# Predictions of a model fitted to DFT for real and hypothetical materials

NaTaO3/NaSbO3 on SrGeO3(001) | an ML model of a dielectric-dependent hybrid + SOC (remark: this method failed a lab check) | VBO (first layer − the second layer) 0.59 eV
Ca0.5Ba0.5HfO3/SrGe0.25Ti0.75O3 heterojunction, (001) orientation, at the in-plane lattice constant of SrHf0.5Ge0.5O3 | an ML model of a dielectric-dependent hybrid + SOC (remark: this method failed a lab check) | VBO (first layer − the second layer) -0.62 eV
β-Al0.5Ga1.5O3/β-Al1.25Ga0.75O3 on β-Lu0.25In0.25Ga1.5O3(−201) | an ML model of a dielectric-dependent hybrid + SOC (remark: this method failed a lab check) | VBO (first layer − the second layer) 0.24 eV
β-Al1.25In0.25Ga0.5O3/β-AlInO3 heterojunction, (010) orientation, at the in-plane lattice constant of β-AlIn0.5Ga0.5O3 | an ML model of a dielectric-dependent hybrid + SOC (remark: this method failed a lab check) | VBO (first layer − the second layer) -0.16 eV
PbTiO3/KNb0.5Ta0.5O3 heterojunction, (001) orientation, at the in-plane lattice constant of PrScO3 | an ML model of a dielectric-dependent hybrid + SOC (remark: this method failed a lab check) | VBO (first layer − the second layer) 0.99 eV
β-Ga1.75In0.25O3/β-In0.5Al1.5O3 heterojunction, (010) orientation, at the in-plane lattice constant of β-Al0.25Ga1.75O3 | an ML model of a dielectric-dependent hybrid + SOC (remark: this method failed a lab check) | VBO (first layer − the second layer) 0.20 eV
CaTi0.5Sn0.5O3/Ag0.5Na0.5TaO3 heterojunction, (001) orientation, at the in-plane lattice constant of Ba0.5Ca0.5TiO3 | an ML model of a dielectric-dependent hybrid + SOC (remark: this method failed a lab check) | VBO (first layer − the second layer) -0.92 eV
β-Al1.5In0.25Ga0.25O3/β-Al1.25In0.25Ga0.5O3 heterojunction, (−201) orientation, at the in-plane lattice constant of β-Al0.25Ga1.75O3 | an ML model of a dielectric-dependent hybrid + SOC (remark: this method failed a lab check) | VBO (first layer − the second layer) -0.06 eV